Surrogate-model predictions

With ML-HSE, we obtain for W on the Hf site complexed with C on the Hf site in monoclinic HfO2 a binding energy (positive if they attract) (C_Hf(0) + W_Hf(0) → C_Hf–W_Hf(0)) of 0.55 eV.

With ML-estimated HSE, we obtain for C on the O site complexed with As on the Zn site in ZnO a binding energy (positive if they attract) (Fermi level at the valence band's top) of -1.27 eV.

With ML-HSE, we obtain for interstitial Cr next to interstitial Li in bixbyite In2O3 (Ia-3) a binding energy (positive if they attract) (Cr_i(+2) + Li_i(+1) → Cr_i–Li_i(+3)) of -0.47 eV.

With ML-predicted HSE, we obtain for Si on the Hf site complexed with Li on the Zr site in ordered Hf0.5Zr0.5O2 (Pc, #7) (long-range-ordered alloy) a binding energy (positive if they attract) (Li_Zr(-1) + Si_Hf(0) → Li_Zr–Si_Hf(-1)) of 1.1 eV.